Estimated by a model fitted to DFT

Ni3N(0001)/RuAl2(001) interface by estimated r²SCAN+rVV10 (remark: this method failed a lab check: work of separation) → ideal work of separation 4.65 J m-2
TaS2(0001)/WSi2(101) interface by estimated r²SCAN+rVV10 → ideal work of separation 1.08 J m-2
Fm-3m RbF(100) on Pa-3 PtP2(100) by estimated r²SCAN+rVV10 → ideal work of separation 0.28 J m-2
Y(0001) coating on Si2N2O(010) by estimated r²SCAN+rVV10 (remark: this method failed its lab check) → ideal work of separation 2.87 J m-2
P21/m HfTe3(001) on I-42m Cu2WS4(001) by estimated r²SCAN+rVV10 (remark: this method failed a lab check: work of separation) → ideal work of separation 0.29 J m-2
Pm-3n Nb3Au(110) on Pm-3m RuAl(110) by estimated r²SCAN+rVV10 → ideal work of separation 4.87 J m-2
NbB(001)/CaO(100) interface by estimated r²SCAN+rVV10 (remark: this method failed a lab check: work of separation) → ideal work of separation 1.18 J m-2
Ti2N(110)/NdPdBi(110) interface by estimated r²SCAN+rVV10 (remark: this method failed a lab check: work of separation) → ideal work of separation 2.69 J m-2
CaBr2(010)/Na2Te(111) interface by estimated r²SCAN+rVV10 → ideal work of separation 0.21 J m-2
VNi3(001)/Pt2Ge(10-10) interface by estimated r²SCAN+rVV10 → ideal work of separation 4.66 J m-2
V(110)/GaAsO4(01-12) interface by estimated r²SCAN+rVV10 (remark: this method failed a lab check: work of separation) → ideal work of separation 3.98 J m-2
MoN(11-20)/NbB2(11-20) interface by estimated r²SCAN+rVV10 → ideal work of separation 3.5 J m-2